Machine-learning estimates, not calculations

- 4H-SiC (space group P63mc), F on C's site next to Se on C's site: ML-hybrid DFT (HSE06) (remark: shallow levels aren't counted) transition level above valence band (+3/+2) 1.83 eV
- monoclinic HfO2 (space group P21/c), Be on Hf's site next to In on Hf's site: ML-predicted hybrid DFT (HSE06) (remark: shallow levels aren't counted) transition level above valence band (+1/0) 0.64 eV